Neural-network predictions (not calculations).

According to ML-r²SCAN+rVV10, ZrS₃ monolayer supported on NbS₂ has an unrelaxed work of adhesion of 0.28 J/m².
At the ML-r²SCAN+rVV10 level, HfS₂ monolayer supported on NiTe₂ shows an unrelaxed work of adhesion of 0.28 J/m².